Machine-learning estimates for possibly hypothetical materials (not simulated directly):

When Sc$_{2}$Sn$_{2}$O$_{7}$ [Fd$\bar{3}$m] is calculated with ML-r2SCAN, the average linear thermal expansion coefficient at 300 K is 10.6 10⁻⁶/K.

When a-Al$_{2}$O$_{3}$ with a crystalline CoWN$_{2}$ metal gate is calculated with ML-r2SCAN (remark: a learned potential made the glass), the unrelaxed work of separation is 1.60 J m-2.